Approximate values from a learned model for real and hypothetical materials:

[ML-r2SCAN+rVV10 with HSE06 band edges] cubic SrO(100) contacted by cubic Mo(110) (remark: this method failed a lab check): electron injection barrier = 1.34 eV
[ML-r2SCAN+rVV10 with HSE06 band edges] monoclinic ScNbO4(110) contacted by hexagonal Co(0001), coincidence cell 2 (remark: this method failed a lab check): electron injection barrier = 1.32 eV
[ML-r2SCAN+rVV10 with HSE06 band edges] orthorhombic YCuS2(100) contacted by hexagonal NiSb(10-10) (remark: this method failed a lab check): electron injection barrier = 1.20 eV
[ML-r2SCAN+rVV10 with HSE06 band edges] Pm-3m PrHg(100) on Fm-3m NiO(100) (remark: this method failed a lab check; 4f levels left out): electron injection barrier = 2.38 eV
[ML-r2SCAN+rVV10 with HSE06 band edges] monoclinic Ag2ZnSiO4(010) contacted by hexagonal Ru(0001) (remark: this method failed a lab check): electron injection barrier = 0.28 eV
[ML-r2SCAN+rVV10 with HSE06 band edges] tetragonal Ba2HfS4(001) contacted by cubic NbIr3(111) (remark: this method failed a lab check): electron injection barrier = -0.75 eV
[ML-r2SCAN+rVV10 with HSE06 band edges] hexagonal AlN(0001)B contacted by tetragonal MoO2(100), coincidence cell 2 (remark: this method failed a lab check): electron injection barrier = 3.28 eV
[ML-r2SCAN+rVV10 with HSE06 band edges] cubic Si(100) contacted by tetragonal PdHg(101), coincidence cell 3 (remark: this method failed a lab check): electron injection barrier = 0.63 eV